- AlBiO₃ (Cm): ML-HSE optical permittivity ε_opt 4.9
- USi₂ (uranium disilicide) (Cmcm), (010) face: ML-r²SCAN H adsorption energy (r2SCAN) -0.1 eV
- glassy W–Zr–B (8 at.% W, 4 at.% Zr and 88 at.% B): ML-r²SCAN (remark: a learned potential made the glass) mass density 6.6 g/cm3
- Nb4Co (R-3m), (0001) surface: ML-r²SCAN E_vac − EF 3.7 eV
- amorphous Ga34Ge4S28Se34: ML-r2SCAN+rVV10 (remark: a learned potential made the glass) energy of formation from the elements -0.6 eV/atom
- AgYTe2 (R-3m), K on Ag's site, in the growth that favours it most: ML-r2SCAN+rVV10 with HSE06 band edges (remark: further charges may be stable) midgap formation energy 0.9 eV
- MgMoO₄ (magnesium molybdate) (C2/m): ML-r2SCAN+U effective mass of electrons 5 mₑ
- tetragonal Zr₃GeO₈(101) with a hexagonal CdSe(112̄0) overlayer: ML-r2SCAN+rVV10 with HSE06 band edges valence band offset ΔEv (positive if lower in the substrate) 2.2 eV
- glassy Ge–Si–S (26 at.% Ge, 33 at.% Si and 41 at.% S): ML-r2SCAN+rVV10 (remark: a learned potential made the glass) mass density 2.8 g/cm3
- junction between Al₀.₁₈₇₅Ga₀.₈₁₂₅As₀.₇₅P₀.₂₅ and Ge, coherently strained to (001)-oriented Al₀.₆₂₅Ga₀.₃₇₅As: ML-HSE06 + SOC (remark: this method failed a lab check) valence band offset ΔEv (positive if lower in the second layer) -0.8 eV
- SrCaZnP₂ (Cmc2₁): ML-r2SCAN and r2SCAN+rVV10 εs 16
- AuBi₂(001) surface (I4/mmm): ML-r2SCAN+rVV10 γ_surf 0.5 J m⁻²
- Pb₃FeGe₂O₉ (P3̄m1): ML-HSE predicted bandgap energy 1.0 eV
- ZrLaTh(0001) surface (P6₃/mmc): ML-r²SCAN E_vac − EF 3.1 eV
- ScBO₃ (scandium borate) (Cmcm), (021) face: ML-r²SCAN valence band maximum below the vacuum level 7.2 eV
- TiMn₄Pt₁₅ (P4/mmm): ML-r²SCAN bulk resistivity at room temperature 18 μΩ·cm